Properties predicted by machine learning for materials that may not exist (not calculations).

ML-DFT-r2SCAN gives rhombohedral Bi$_{3}$ScO$_{6}$ (space group R3) a cohesive energy of 4.67 eV/atom.
ML-r2SCAN+rVV10 predicts that monoclinic Ru$_{2}$I$_{3}$F$_{3}$ (space group Pm) has a cohesive energy of 3.56 eV/atom.
ML-DFT-r2SCAN predicts that orthorhombic Pd$_{3}$CaSb (space group Imma) has a cohesive energy of 4.03 eV/atom.
ML-r2SCAN+rVV10 gives MgNiCO (space group P4/nmm) a cohesive energy of 5.31 eV/atom.
ML-DFT-r2SCAN predicts that hexagonal NiBiZr$_{2}$ (space group P6$_{3}$/mmc) has a cohesive energy of 5.02 eV/atom.
ML-DFT-r2SCAN gives NiZn4 (space group Immm) a cohesive energy of 2.21 eV/atom.
ML-DFT-r2SCAN gives tetragonal Cu$_{16}$Ga$_{9}$Mn$_{8}$Ta$_{3}$ (space group I4mm) a cohesive energy of 3.96 eV/atom.
ML-DFT-r2SCAN predicts that cubic Mo$_{3}$Sn$_{2}$Zr$_{6}$Mg$_{3}$Sr$_{6}$O$_{34}$ (space group Fm-3m) has a cohesive energy of 6.15 eV/atom.